Wherever a method is named below, the value is a machine-learned estimate of what it would give, not a calculation or measurement. Some random noise has been added.

The short answer is that the ML-predicted r²SCAN segregation energy (final minus initial energy as the dopant leaves the semiconductor interior for the best interface site) for one vanadium atom in an interstitial position at the interface between VIr and Si(111) (remark: an idealized interface) is -1.4 eV.
The ML-predicted r²SCAN number for the dopant segregation energy (best interface site relative to the semiconductor interior, negative if the interface is preferred) of substitutional C at the boundary between Ge(001) and a film of Ni2Ge (remark: an idealized interface) is -0.7 eV.
ML-predicted r²SCAN interface segregation energy (referenced to the dopant inside the semiconductor, negative if the best interface site attracts it) for a substitutional Zn atom at the plane of contact between In and SiGe(001) (remark: an idealized interface): -0.6 eV.
For Se substituting for Ge at the interface that Ge(110) forms with Pt (remark: an idealized interface), the ML-predicted r²SCAN interface segregation energy (lowest-energy interface site minus semiconductor bulk site) is -2.0 eV.
[ML-predicted r²SCAN] The bulk-to-interface transfer energy (dopant energy at the best interface site minus that in the semiconductor) for Al at an interstitial site at the Si(110) face beneath a layer of NiSi2 (fluorite type) (remark: an idealized interface) is about -1.1 eV.
This section concerns an interstitial Ni atom at the interface of SiGe(001) with an overlayer of LaCu2 (remark: an idealized interface), whose bulk-to-interface segregation energy in ML-predicted r²SCAN is -1.6 eV.
